amorphous silicon calcium boron magnesium oxynitride (Si0.43Ca0.29B0.15Mg0.13O0.951N0.37); ML-r2SCAN with HSE06's shift (remark: a learned potential made the glass; this method failed a lab check); predicted Tauc gap 5.27 eV
amorphous Ge27Se46Te27; ML-r2SCAN with HSE06's shift (remark: a learned potential made the glass; this method failed a lab check); predicted Tauc gap 1.11 eV
amorphous Sr-doped TiO₂ (15 cation % Sr); ML-r2SCAN with HSE06's shift (remark: a learned potential made the glass; this method failed a lab check); predicted Tauc gap 4.13 eV
amorphous Te0.53Nb0.43Pb0.04O2.17; ML-r2SCAN with HSE06's shift (remark: a learned potential made the glass; this method failed a lab check); predicted Tauc gap 3.66 eV
amorphous Te0.56Sb0.25Ge0.11Si0.08; ML-r2SCAN with HSE06's shift (remark: a learned potential made the glass; this method failed a lab check); predicted Tauc gap 0.73 eV
amorphous Ta0.51Si0.27Zr0.22O2.25; ML-r2SCAN with HSE06's shift (remark: a learned potential made the glass; this method failed a lab check); predicted Tauc gap 4.94 eV
amorphous B37Si36Na27 oxide; ML-r2SCAN with HSE06's shift (remark: a learned potential made the glass; this method failed a lab check); predicted Tauc gap 6.64 eV
amorphous Zn85Ta15 oxynitride with 38% N; ML-r2SCAN with HSE06's shift (remark: a learned potential made the glass; this method failed a lab check); predicted Tauc gap 2.46 eV